Ir6Sm3Si2(110) slab in Im-3m | ML-RPBE | ΔE_H (RPBE): -0.9 eV
Sn4GeAs3Se4 in R3m | ML-hybrid DFT (HSE06) | predicted VBM–CBM gap: 0.0 eV